ML estimates for possibly hypothetical materials (not first-principles results).

compound & method & remark & CBO (B0.7Er0.3O1.5 relative to InGaAs2) [eV] \\
\hline
amorphous B0.7Er0.3O1.5 on InGaAs2 & ML-r2SCAN with hybrid band edges, after melting in r2SCAN & this method failed a lab check; 4f levels left out & 4.09 \\